Output of a DFT surrogate for possibly hypothetical materials (not first-principles results)

With ML-r2SCAN, we obtain for Mo4Ir3RuO24 in P21/c (remark: without LO-TO splitting) a top zone-centre optical mode of 967 cm-1.
With ML-r2SCAN, we obtain for the (105) surface of SrLaIn2 in P4/mmm a surface energy of 0.73 J/m2.